Formula; Method; Interfacial energy [J/m2]
VPd2 on top of GaN (000-1); ML-DFT (r2SCAN); 1.32
MoAl5 on top of GaN (000-1); ML-DFT (r2SCAN); -0.71
Pd3P on AlGaN2(000-1); ML-DFT (r2SCAN); 1.89
Mo8P5 on CdZnTe2(110); ML-DFT (r2SCAN); 1.28
ZrB12 on top of ZnTe (001); ML-DFT (r2SCAN); 1.54
Pd3Sn on top of InGaP2 (001); ML-DFT (r2SCAN); 0.45
ReSi on top of AlP (001); ML-DFT (r2SCAN); 1.65
TiH2 on top of c-BN (110); ML-DFT (r2SCAN); 2.62
HfNi2Si2 on top of AlGaAs2 (110); ML-DFT (r2SCAN); 1.23
Ca2N on top of BeTe (001); ML-DFT (r2SCAN); -1.03
Ti3Au on top of AlGaAs2 (001); ML-DFT (r2SCAN); 0.21
HfMo2 on top of 4H-SiC (000-1); ML-DFT (r2SCAN); 0.60
YSn3 on top of 3C-SiC (100); ML-DFT (r2SCAN); 1.56
Ti3Ga on top of 6H-SiC (0001); ML-DFT (r2SCAN); 0.37
SrGe on top of GaSb (110); ML-DFT (r2SCAN); -0.24
Ir2Si on top of Cd2SeTe (110); ML-DFT (r2SCAN); 1.21
YNi5 on top of BAs (001); ML-DFT (r2SCAN); 0.38
Nb2Se on top of InGaP2 (110); ML-DFT (r2SCAN); 0.32
LaNi3 on top of Si (100), with Zn segregated at the interface; ML-DFT (r2SCAN); -0.75
NbSi2 on top of c-BN (110); ML-DFT (r2SCAN); 3.98
YRh5 on top of β-Ga2O3 (100); ML-DFT (r2SCAN); -0.57
CaSi on top of Ga2AsP (110); ML-DFT (r2SCAN); -0.40
Nb5Te4 on top of GaN (0001); ML-DFT (r2SCAN); 1.19
TiAl2 on top of ZnO (10-10); ML-DFT (r2SCAN); -1.42
PtSn4 on top of ZnS (110); ML-DFT (r2SCAN); 0.80
FeB4 on top of diamond (100); ML-DFT (r2SCAN); 3.77
RhPb on ZnTe(110); ML-DFT (r2SCAN); 0.53
Ni2Ge on top of c-BN (001); ML-DFT (r2SCAN); 4.46
YSn3 on top of Ga2AsSb (001); ML-DFT (r2SCAN); 0.03
Mo on top of AlGaN2 (0001); ML-DFT (r2SCAN); 1.71
HfSi2 on CdZnTe2(001); ML-DFT (r2SCAN); 0.33
ScGa2 on AlGaSb2(001); ML-DFT (r2SCAN); 0.57